Estimates, from a fitted model

Columns: ML-estimated Debye temperature [K]; ML-estimated Young's modulus E [GPa]; ML-estimated highest phonon frequency [cm^-1]
BiSm$_{0.05}$Pd$_{0.95}$Se 185, 80, 188
LiHf$_{2}$B$_{2}$ 418, 230, 710
Sr$_{2}$CaRuO$_{6}$ 421, 140, 744
LiSi$_{2}$ 558, 90, 474
TiC2 858, 330, 993
Br$_{0.8}$N$_{0.2}$ 117, 12, 861
W$_{0.8}$V$_{0.2}$O$_{2}$ 464, 260, 798
CdI 123, 23, 141
CsNi$_{2}$Se$_{3}$ 157, 29, 275
ZnSbS 254, 65, 313
CeCuFe$_{8}$Ge$_{4}$ 363, 160, 348
Ba$_{2}$Zn(SO$_{3}$)$_{3}$ 306, 57, 1067
Cr$_{1.86}$Co$_{0.14}$GeC 501, 220, 642
BaHfF6 269, 64, 577
SrNi$_{2}$Sb$_{2}$ 233, 71, 209
InNbTa 273, 190, 246
Nd$_{2}$Ga$_{5}$Au$_{3}$ 259, 110, 218
Fe$_{4}$Ag$_{2}$O (Fd$\bar{3}$m, no. 227) 277, 120, 423
TmGaPt 220, 100, 214
LaFe0.4Mn0.6AsO0.85 (P4/nmm) 275, 100, 429
LiGdCdTe$_{3}$ 172, 41, 234
WB$_{3.948}$Si$_{0.252}$ 753, 514, 979
RbNdBe$_{2}$SiTe$_{6}$ 176, 37, 520
LiZn0.3Ga0.7 390, 80, 382
GdVB$_{4}$ (Pbam, no. 55) 739, 390, 867
LaTa2Sn20 202, 73, 184
HfNbV 208, 90, 261
ZrN$_{0.374}$Rh$_{0.561}$ 299, 200, 515
Mo$_{0.98}$Zr$_{0.02}$B$_{2}$ 767, 460, 878
Ni$_{0.95}$W$_{0.05}$ 442, 230, 297
Hf$_{0.47}$Nb$_{0.53}$ (Im$\bar{3}$m, no. 229) 168, 68, 190
ErH3 424, 140, 1523